{"formula": "GaN", "sg": "F-43m", "case": "neutral N vacancy, N-rich", "xc": "ML-r2SCAN", "defect formation enthalpy ΔHf [eV]": 4.0}
{"formula": "GaP(110)/LaOF(001)", "xc": "ML-r²SCAN+rVV10 with HSE06 band edges", "valence band step from LaOF to GaP [eV]": 2.7}
{"formula": "glassy Ge₉As₂₀Te₄₁Se₃₀ (at.%)", "xc": "ML-r²SCAN+rVV10", "remark": "a learned potential made the glass", "formation energy E_f [eV atom⁻¹]": 0.0}
{"formula": "Na₂Mn₃IrO₁₀", "sg": "I-42m", "xc": "ML-PBEsol", "bulk resistivity at room temperature [μΩ cm]": 87}
{"formula": "Hf₂ThMg₃As₃N₃", "sg": "P4/nmm", "case": "(001) slab", "xc": "ML-r2SCAN", "surface energy [J/m²]": 0.5}
{"formula": "In₃NdAs", "sg": "P4/nmm", "xc": "ML-r2SCAN", "bulk resistivity at room temperature [μΩ cm]": 35}
{"formula": "S", "sg": "R-3", "case": "(10-10) slab, from the bulk band edges", "xc": "ML-r²SCAN+rVV10", "ionization energy [eV]": 5.8}
{"formula": "Ba₂In₂O₅", "sg": "Ima2", "case": "K(Ba) center", "xc": "ML-HSE06", "remark": "further charges may be stable", "(0/−) thermodynamic transition level above the valence band edge [eV]": 0.1}
{"formula": "TlErS₂(0001)/BaCO₃(001)", "xc": "ML-r²SCAN+rVV10 with HSE06 band edges", "remark": "4f levels left out", "valence band step from BaCO₃ to TlErS₂ [eV]": 2.4}
{"formula": "Sr₃Au₄Sn₄", "sg": "Immm", "case": "(100) slab", "xc": "ML-r2SCAN", "surface energy [J/m²]": 0.7}
{"formula": "YOs", "sg": "Pnma", "case": "Os_Y–Y_Os double antisite, charge: 0", "xc": "ML-r2SCAN", "antisite pair formation energy (nearby sites) [eV]": 4.8}
{"formula": "MnAlCrSbO₇", "sg": "Cc", "case": "(110) slab", "xc": "ML-r²SCAN+U", "ionization energy [eV]": 6.0}